Estimated by a model fitted to DFT

With ML-estimated HSE, we obtain for the C$_{Al}$–Sn$_{Al}$ pair in α-Al$_{2}$O$_{3}$ (R$\bar{3}$c, rhombohedral) a binding energy ((C$_{Al}$–Sn$_{Al}$)$^{4-}$ formed from C$_{Al}^{3-}$ + Sn$_{Al}^{1-}$, energy cost of separating the pair) of 1.8 eV.
Calculations on diffusion of interstitial Ga in orthorhombic YF$_{3}$ (Pnma, orthorhombic) (triply positive) with surrogate r²SCAN yield a migration barrier of 1.63 eV.
Calculations on As on Zn's site next to Sn on Zn's site in wurtzite ZnO (P63mc) with surrogate HSE yield a binding energy (neutral defects, energy cost of separating the pair) of 0.27 eV.
Calculations on the Ga$_{Cd}$–Be$_{i}$ pair in zinc-blende CdTe with surrogate HSE (remark: shallow levels aren't counted) yield an E$_{CBM}$ - E(1+/3+) of 0.46 eV.
Calculations on the Mn$_{Sn}$–Ta$_{Sn}$ pair in rutile SnO$_{2}$ (P4$_{2}$/mnm, tetragonal) with ML-estimated HSE (remark: shallow levels aren't counted) yield an E(1+/2+) - E$_{VBM}$ of 0.64 eV.
With ML-predicted r²SCAN, we obtain for diffusion of interstitial Te in tetragonal SnO (P4/nmm, tetragonal) (net charge 0) a migration barrier of 0.69 eV.
With surrogate HSE, we obtain for the Ti$_{Si}$–C$_{i}$ pair in 4H-SiC a binding energy ((Ti$_{Si}$–C$_{i}$)$^{2+}$ formed from Ti$_{Si}^{0}$ + C$_{i}^{2+}$, energy cost of separating the pair) of 0.91 eV.
Calculations on the In$_{Y}$–N$_{i}$ pair in cubic Y$_{2}$O$_{3}$ (Ia$\bar{3}$, cubic) with ML-HSE (remark: shallow levels aren't counted) yield an E$_{CBM}$ - E(1-/0) of 2.97 eV.
With ML-predicted HSE, we obtain for the Mo$_{Ga}$–Co$_{i}$ pair in monoclinic Ga$_{2}$O$_{3}$ a binding energy ((Mo$_{Ga}$–Co$_{i}$)$^{2+}$ formed from Mo$_{Ga}^{1+}$ + Co$_{i}^{1+}$, energy cost of separating the pair) of -0.34 eV.
Calculations on the Ta$_{Ga}$–Cl$_{i}$ pair in zinc-blende GaAs (F$\bar{4}$3m, cubic) with ML-estimated HSE yield a binding energy ((Ta$_{Ga}$–Cl$_{i}$)$^{0}$ formed from Ta$_{Ga}^{1+}$ + Cl$_{i}^{1-}$, energy cost of separating the pair) of 0.84 eV.
Calculations on the Li$_{Si}$–N$_{O}$ pair in α-quartz SiO$_{2}$ with ML-HSE (remark: shallow levels aren't counted) yield an E(1+/2+) - E$_{VBM}$ of 1.61 eV.
With ML-HSE, we obtain for Fe on In's site next to interstitial Be in InGaZnO4 (P2/m) (an ordered alloy) a binding energy ((Fe$_{In}$–Be$_{i}$)$^{2+}$ formed from Fe$_{In}^{0}$ + Be$_{i}^{2+}$, energy cost of separating the pair) of 0.18 eV.
Calculations on the B$_{Hf}$–Sc$_{Hf}$ pair in polar orthorhombic HfO$_{2}$ (Pca2$_{1}$, orthorhombic) with surrogate HSE yield a binding energy (neutral defects, energy cost of separating the pair) of 0.98 eV.
Calculations on O on La's site next to interstitial K in hexagonal La2O3 (P-3m1) with ML-predicted HSE yield a binding energy ((O$_{La}$–K$_{i}$)$^{2-}$ formed from O$_{La}^{3-}$ + K$_{i}^{1+}$, energy cost of separating the pair) of 1.5 eV.
Calculations on the Li$_{i}$–Na$_{i}$ pair in cubic diamond (C) with ML-predicted HSE (remark: shallow levels aren't counted) yield an E$_{CBM}$ - E(1+/2+) of 2.34 eV.
Calculations on the C$_{N}$–N$_{i}$ pair in wurtzite GaN with surrogate HSE yield a binding energy (E$_{F}$ at the VBM, energy cost of separating the pair) of 3.4 eV.
Calculations on the Pd$_{Si}$–Pt$_{Si}$ pair in c-Si with ML-estimated HSE yield a binding energy ((Pd$_{Si}$–Pt$_{Si}$)$^{2+}$ formed from Pd$_{Si}^{1+}$ + Pt$_{Si}^{1+}$, energy cost of separating the pair) of 0.8 eV.
Calculations on the W$_{Ge}$–W$_{Ge}$ pair in rutile GeO$_{2}$ with ML-HSE (remark: shallow levels aren't counted) yield an E(3+/4+) - E$_{VBM}$ of 1.82 eV.
Calculations on diffusion of interstitial Ru in diamond-cubic Ge (Fd$\bar{3}$m, cubic) (net charge 0) with estimated r²SCAN yield a migration barrier of 0.74 eV.
Calculations on Mo on Zn's site next to Sc on Zn's site in zinc-blende ZnSe (F-43m) with estimated HSE yield a binding energy (neutral defects, energy cost of separating the pair) of 0.53 eV.
Calculations on the I$_{P}$–Fe$_{i}$ pair in zinc-blende InP with ML-predicted HSE yield a binding energy (E$_{F}$ at the CBM, energy cost of separating the pair) of 0.2 eV.
Calculations on diffusion of interstitial W in bixbyite Sc$_{2}$O$_{3}$ (Ia$\bar{3}$, cubic) (net charge +6) with surrogate r²SCAN yield a migration barrier of 2.82 eV.
Calculations on the Ba$_{Si}$–V$_{N}$ pair in β-Si$_{3}$N$_{4}$ (P6$_{3}$/m, hexagonal) with surrogate HSE yield a binding energy ((Ba$_{Si}$–V$_{N}$)$^{1-}$ formed from Ba$_{Si}^{2-}$ + V$_{N}^{1+}$, energy cost of separating the pair) of 4.74 eV.
With ML-predicted r²SCAN, we obtain for Pd migration by the interstitial mechanism in TiO2 (P42/mnm) (rutile, charge 0) a migration barrier of 0.7 eV.
Calculations on the S$_{Ge}$–S$_{Ge}$ pair in zinc-blende Si$_{0.5}$Ge$_{0.5}$ (alloy in an ordered configuration) with ML-estimated HSE yield a binding energy (neutral defects, energy cost of separating the pair) of 1.03 eV.
Calculations on diffusion of interstitial Ti in tetragonal ZrO$_{2}$ (P4$_{2}$/nmc, tetragonal) (net charge 0) with surrogate HSE yield a migration barrier of 1.71 eV.
With estimated HSE, we obtain for the F$_{N}$–N$_{B}$ pair in hexagonal BN (remark: shallow levels aren't counted) an E(1+/2+) - E$_{VBM}$ of 1.24 eV.
Calculations on the K$_{Hf}$–Lu$_{Hf}$ pair in ordered Hf$_{0.5}$Zr$_{0.5}$O$_{2}$ (Pc, monoclinic) (alloy in an ordered configuration) with surrogate HSE (remark: shallow levels aren't counted) yield an E(0/1+) - E$_{VBM}$ of 0.67 eV.
Calculations on the H$_{i}$–Li$_{i}$ pair in sinoite (Si$_{2}$N$_{2}$O) with estimated HSE yield a binding energy ((H$_{i}$–Li$_{i}$)$^{2-}$ formed from H$_{i}^{1-}$ + Li$_{i}^{1-}$, energy cost of separating the pair) of -0.21 eV.
With estimated HSE, we obtain for the V$_{S}$–O$_{i}$ pair in molybdenite (MoS$_{2}$) (P6$_{3}$/mmc, hexagonal) a binding energy ((V$_{S}$–O$_{i}$)$^{1-}$ formed from V$_{S}^{1-}$ + O$_{i}^{0}$, energy cost of separating the pair) of 1.02 eV.
Calculations on diffusion of interstitial Hf in zinc-blende ZnTe (F$\bar{4}$3m, cubic) (singly positive) with ML-estimated r²SCAN yield a migration barrier of 1.6 eV.
With ML-predicted HSE, we obtain for Zr migration by the interstitial mechanism in BeO (P63mc) (wurtzite, charge +2) a migration barrier of 1.69 eV.